Values estimated by a neural network for materials that may not exist (not first-principles results):

* Fm-3m LiI(100) on R3c Ag3AsSe3(11-20): ML-r2SCAN+rVV10 (remark: this method failed a lab check) work of separation W_sep 0.34 J m-2
* Fe(110) deposited on Mg2Ge(110): ML-r2SCAN+rVV10 (remark: this method failed a lab check) work of separation W_sep 2.62 J m-2
* NaF(100) deposited on Ba2ZrSe4(001) [I4/mmm], lattice match 2: ML-r2SCAN+rVV10 (remark: this method failed a lab check) work of separation W_sep 0.34 J m-2
* P4/mcc TaTe4(100) on Pnma Ni2Si(101): ML-r2SCAN+rVV10 (remark: this method failed a lab check) work of separation W_sep 1.36 J m-2
* Ir(111) deposited on AlP(110): ML-r2SCAN+rVV10 (remark: this method failed a lab check) work of separation W_sep 3.01 J m-2
* MgAu(100) deposited on K3Sb(0001): ML-r2SCAN+rVV10 (remark: this method failed a lab check) work of separation W_sep 0.76 J m-2
* Yb3Si5(10-10) deposited on WSe2(0001): ML-r2SCAN+rVV10 (remark: this method failed a lab check) work of separation W_sep 0.57 J m-2
* Ag3Sn(100) deposited on Ta2Sb(0001) [P-31m]: ML-r2SCAN+rVV10 (remark: this method failed a lab check) work of separation W_sep 2.33 J m-2
* LiCl(100) deposited on HfSiO4(100): ML-r2SCAN+rVV10 (remark: this method failed a lab check) work of separation W_sep 0.71 J m-2
* Pmmn RuB2(110) on Fm-3m K2PdCl6(111): ML-r2SCAN+rVV10 (remark: this method failed a lab check) work of separation W_sep 1.07 J m-2
* Ag3Sn(100) deposited on HfSi2(010): ML-r2SCAN+rVV10 (remark: this method failed a lab check) work of separation W_sep 2.29 J m-2
* Cr(111) deposited on TbAs(100): ML-r2SCAN+rVV10 (remark: this method failed a lab check) work of separation W_sep 2.18 J m-2
* P41212 SiO2(001) on P4/mmm MnGa(110): ML-r2SCAN+rVV10 (remark: this method failed a lab check) work of separation W_sep 1.80 J m-2
* HfRu(110) deposited on AlP(110): ML-r2SCAN+rVV10 (remark: this method failed a lab check) work of separation W_sep 2.77 J m-2
* ZnGeP2(100) deposited on hexagonal CdS(10-10): ML-r2SCAN+rVV10 (remark: this method failed a lab check) work of separation W_sep 0.78 J m-2
* CdCN2(01-12) deposited on bcc W(100): ML-r2SCAN+rVV10 (remark: this method failed a lab check) work of separation W_sep 2.78 J m-2
* P63/mmc GaS(0001) on P3221 GeO2(10-11), fit 2: ML-r2SCAN+rVV10 (remark: this method failed a lab check) work of separation W_sep 0.31 J m-2
* F-43m SiC(110) on Pnma LaYO3(100), fit 2: ML-r2SCAN+rVV10 (remark: this method failed a lab check) work of separation W_sep 2.64 J m-2
* InAs(100) deposited on MgRh2O4(100): ML-r2SCAN+rVV10 (remark: this method failed a lab check) work of separation W_sep 2.93 J m-2
* PtSn(10-11) deposited on AlAs(110): ML-r2SCAN+rVV10 (remark: this method failed a lab check) work of separation W_sep 1.63 J m-2
* Bi2GeTe4(0001) deposited on AgInO2(01-12): ML-r2SCAN+rVV10 (remark: this method failed a lab check) work of separation W_sep 0.44 J m-2
* Bi2Se3(0001) deposited on Ta4N5(001): ML-r2SCAN+rVV10 (remark: this method failed a lab check) work of separation W_sep 0.97 J m-2
* YPt2(110) deposited on hexagonal BN(0001): ML-r2SCAN+rVV10 (remark: this method failed a lab check) work of separation W_sep 0.53 J m-2
* Fm-3m Ag(100) on P4/nmm CuMnAs(001): ML-r2SCAN+rVV10 (remark: this method failed a lab check) work of separation W_sep 2.47 J m-2
* cubic CsPbBr3(100) deposited on CsErS2(10-14) [R-3m]: ML-r2SCAN+rVV10 (remark: this method failed a lab check) work of separation W_sep 0.56 J m-2
* WSi2(001) deposited on Bi2MgO6(110): ML-r2SCAN+rVV10 (remark: this method failed a lab check) work of separation W_sep 4.77 J m-2
* Nb3B2(100) deposited on δ-NbN(100), lattice match 2: ML-r2SCAN+rVV10 (remark: this method failed a lab check) work of separation W_sep 3.46 J m-2
* GeSe(100) deposited on CoP(10-10) [P6_3mc]: ML-r2SCAN+rVV10 (remark: this method failed a lab check) work of separation W_sep 0.90 J m-2
* Ge(110) deposited on Ag2SO4(001): ML-r2SCAN+rVV10 (remark: this method failed a lab check) work of separation W_sep 1.12 J m-2
* SnF3(100) deposited on RuS2(100): ML-r2SCAN+rVV10 (remark: this method failed a lab check) work of separation W_sep 0.59 J m-2
* ZnCl2(010) deposited on ZrRh3(110), lattice match 3: ML-r2SCAN+rVV10 (remark: this method failed a lab check) work of separation W_sep 1.80 J m-2
* P63mc AlN(11-20) on Fddd Sc2Te3(001): ML-r2SCAN+rVV10 (remark: this method failed a lab check) work of separation W_sep 0.86 J m-2